Estimates from a network trained on simulations for known or invented materials (not calculations):

| Compound | Space group | System | Method | Remark | Result |
|---|---|---|---|---|---|
| ScYTe2SeS | #2 | (01-2) face | ML-r2SCAN+rVV10 | - | VBM depth below vacuum 5.38 eV |
| amorphous In67Sn26Hf7 oxide | - | - | ML-r2SCAN+rVV10 | a learned potential made the glass | formation energy -1.93 eV per atom |
| Sc15AsPt3N10 | #194 | - | ML-GGA-PBEsol | - | B0 167 GPa |
| MgLa2SiO6 | #14 | - | ML-PBEsol+U | without LO-TO splitting | highest phonon wavenumber at q = 0 (without LO–TO splitting) 756 1/cm |